| formula | symmetry | functional | remark | estimated least direct gap [eV] |
|---|---|---|---|---|
| LaTbSnI8 | C2 | ML-r2SCAN+rVV10 | 4f levels left out | 2.6 |
| CsHf2(PO4)3 | R-3c | ML-HSEsol | - | 7.2 |
| Si2InP | Pmm2 | ML-HSE | - | 1.0 |
| CsK2Ag3P2 | R-3m | ML-HSE | - | 1.7 |
| Bi3SbO3 | P2/m | ML-HSE | - | 0.6 |
| TaAlF6 | R-3 | ML-r2SCAN+rVV10 | - | 1.2 |
| CdPdSn2O6 | Cmmm | ML-r2SCAN+rVV10 | - | 0.7 |
| Np2CdZnO8 | Cmm2 | ML-r2SCAN+U | - | 1.7 |
| C9H3YO6 | P4322 | ML-r2SCAN+rVV10 | - | 3.8 |
| ZrInNa3O5 | P63/m | ML-r2SCAN+rVV10 | - | 3.3 |
| SnAg2TiB2S6 | Pmn21 | ML-HSE | - | 1.5 |
| NaC4O3N2H4Br | C2/c | ML-r²SCAN | - | 3.6 |